CaMgO2 (R-3m) was studied in ML-r2SCAN+rVV10, where its vibrational free energy F_vib at T = 298 K equals 42 meV/atom. Within ML-r2SCAN+rVV10, AuGa5Bi8 (P-42m) is found to have a vibrational free energy F_vib at T = 298 K of -76 meV/atom.